crystal  symmetry  case  theory  remark  result
KSbS₄O₁₂Cl₄  No. 9  -  ML-HSE06  -  estimated band gap 5.18 eV
NH4Cl  P-43m  -  ML-r²SCAN+rVV10  -  hole mass 2.99 m_e
I-4 BAsO4(100) on I4/mmm Ba2ZnN2(101), fit 3  -  -  ML-r²SCAN+rVV10  this method failed a lab check  work of separation 0.89 J/m²
monolayer PdS2 on W(110)  -  -  ML-r²SCAN+rVV10  -  unrelaxed work of separation 4.94 J/m²
ZnCa₃Se₄  No. 65  -  ML-r²SCAN+rVV10  -  bulk modulus 57 GPa
PdCu on H-terminated diamond(001)  -  -  ML-r²SCAN  -  interface energy 1.60 J/m²
Ga₁₀Ge₁₀Sb₁₉Se₆₁ glass (at.%)  -  -  an ML model of a learned potential  -  density 4.79 g/cm³
SnTi/a-HfSiO₄ gate stack  -  -  ML-r²SCAN  a learned potential made the glass; this method failed a lab check  effective work function 4.27 eV
PtSi(011)/Ag(001) interface  -  -  ML-r²SCAN+rVV10  this method failed a lab check  work of separation 2.11 J/m²
Co₂Mn₃Si₃  No. 193  -  ML-r²SCAN, quasi-harmonic to first order  -  mean linear thermal expansion at 300 K by r2SCAN 10.9 10⁻⁶/K
Zn2Fe2O5  Ima2  -  ML-r²SCAN+U  without LO-TO splitting  top optical phonon 698 cm⁻¹
Ni₂ErSi₂  No. 139  neutral Ni monovacancy, Ni-rich conditions  ML-r²SCAN  -  defect formation energy 1.64 eV
Pb4BiTe5  R-3m  (10-17) surface  an ML model of the study of adsorption in HSE06+D4 (starting from r²SCAN+rVV10's structures)  -  adsorption energy of S by HSE06+D4 0.11 eV
In₂SrSeSI₄Br₂  No. 2  -  ML-r²SCAN+D4  -  shear modulus 5.0 GPa
MnPt15Se16  Fmm2  -  ML-r²SCAN  -  estimated band gap 0.18 eV
Li₂Na₄O  No. 164  (0001) facet  ML-r²SCAN  -  surface energy 0.23 J/m²
a-CaHfO₃–GaN interface  -  -  ML-r²SCAN with hybrid band edges  a learned potential made the glass; this method failed a lab check  electron barrier 1.76 eV
Pd₂NiCu₆ScMg₄  No. 123  -  ML-r²SCAN  -  shear modulus 39.6 GPa
P63/mmc MoSe2(0001) on I4/mmm SnF4(001), fit 2  -  -  ML-r²SCAN+rVV10 with HSE06 band edges  -  valence offset (film less substrate) 5.38 eV
Tl₃Sc₄Dy₈S₆  No. 25  -  ML-r²SCAN  -  shear modulus 47.1 GPa
BaScAl4Tl4  I4/mmm  -  ML-r²SCAN  -  energy of formation -0.17 eV per atom
EuTl₂I₄  No. 122  -  ML-r²SCAN  -  shear modulus 7.6 GPa
Sr6CaZr(BO3)6  R-3  V on Zr's site  ML-r²SCAN with HSE06 band edges  further charges may be stable  transition level above valence band (0/-1) 2.93 eV
ZrHfY₆Sr₂N₁₀  No. 4  -  ML-r²SCAN  -  mean electron mass 0.34 electron masses
CaBaS₂  No. 166  (101̄4) facet  ML-r²SCAN  -  ionization potential 4.56 eV
Rh₅V₂Nb₃S₂₀  No. 31  -  ML-r²SCAN+rVV10  -  energy of formation -0.86 eV per atom
PdTe₂/monolayer GaSe contact  -  -  ML-r²SCAN+rVV10 with HSE06 band edges  this method failed a lab check  electron barrier 1.32 eV
Sn₆GeO₈  No. 216  -  ML-HSE06+D3  -  estimated band gap 2.38 eV
monolayer HfSe2 on NiAl(110)  -  -  ML-r²SCAN+rVV10 with HSE06 band edges  this method failed a lab check  electron barrier 0.24 eV
NaCdO₂Br  No. 63  -  ML-r²SCAN+U  -  hole mass 2.23 m_e
CrMn₅O₁₂  No. 12  -  ML-r²SCAN+U+rVV10  -  hole mass 4.6 m_e
R3̄ MgTiO₃(101̄4)/P4̄3m Cu₃NbS₄(110) stack  -  -  ML-r²SCAN+rVV10  this method failed a lab check  work of separation 0.77 J/m²